Estimated by a model fitted to DFT

Calculations on Fm-3m Au(110) on P63/m PrBr3(10-10) with ML-estimated r²SCAN+rVV10 (remark: this method failed a lab check: work of separation) yield a work of separation (WoS) of 0.39 J/m2.

Calculations on a film of Mg(0001) on TiGe₂(001) with ML-estimated r²SCAN+rVV10 yield a work of separation (WoS) of 1.57 J/m2.

With ML-estimated r²SCAN+rVV10, we obtain for a film of TiTe₂(0001) on MoP(10-11) a work of separation (WoS) of 1.19 J/m2.

Calculations on a film of PtCoO₂(0001) on SiO₂(101) (P4₁2₁2) with ML-estimated r²SCAN+rVV10 (remark: this method failed a lab check: work of separation) yield a work of separation (WoS) of 3.09 J/m2.

With ML-estimated r²SCAN+rVV10, we obtain for a film of Cs(110) on ZrAl₃(101) a work of separation (WoS) of 0.78 J/m2.

With ML-estimated r²SCAN+rVV10, we obtain for a film of Ag₄SiO₄(110) on ZnSb₂O₆(101) a work of separation (WoS) of 1.28 J/m2.

Calculations on Cmcm CrB(010) on P21/c MoO2(010) with ML-estimated r²SCAN+rVV10 yield a work of separation (WoS) of 3.02 J/m2.

Calculations on a film of Na(110) on K₂Se(111) with ML-estimated r²SCAN+rVV10 (remark: this method failed a lab check: work of separation) yield a work of separation (WoS) of 0.18 J/m2.

With ML-estimated r²SCAN+rVV10, we obtain for a film of ZrW₂(111) on V₃Ge(110) a work of separation (WoS) of 5.82 J/m2.

Calculations on a film of TiB₂(0001) on cubic ZrO₂(111) with ML-estimated r²SCAN+rVV10 (remark: this method failed a lab check: work of separation) yield a work of separation (WoS) of 2.71 J/m2.

With ML-estimated r²SCAN+rVV10, we obtain for the CuAu(101)/ZrSi(210) (FeB type) interface (remark: this method has passed no lab check, and failed one on pairs that react) an interfacial cleavage energy of 2.8 J/m2.

Calculations on a film of TiAlN₂(001) [rock salt (100)] on Ag(111) with ML-estimated r²SCAN+rVV10 yield a work of separation (WoS) of 1.75 J/m2.

Calculations on P4/mmm CoPt(100) on C2/m As2Te3(100) with ML-estimated r²SCAN+rVV10 (remark: this method failed a lab check: work of separation) yield a work of separation (WoS) of 2.42 J/m2.

With ML-estimated r²SCAN+rVV10, we obtain for a film of NiAl(110) on Pt₂Si(112) a work of separation (WoS) of 3.46 J/m2.

With ML-estimated r²SCAN+rVV10, we obtain for a film of ZrMo₂O₈(20-1) on AcCl₃(10-10) a work of separation (WoS) of 0.77 J/m2.

Calculations on a film of MnPt(101) on Ti₂O(10-10) with ML-estimated r²SCAN+rVV10 yield a work of separation (WoS) of 4.22 J/m2.